Output of a DFT surrogate.

ML-r2SCAN run on crystalline Rh3Ta gate electrode on a-ZrO2, with 4.5 O/nm² at the interface (remark: a learned potential made the glass) finished: rigid work of separation = 3.5 J/m^2